Crystal	Symmetry	Theory	Plasma frequency [eV]
CuTcAg9F20	C2, #5	ML-DFT-r2SCAN	0.3
Nb3Sb	P42/n, #86	ML-DFT-r2SCAN	1.7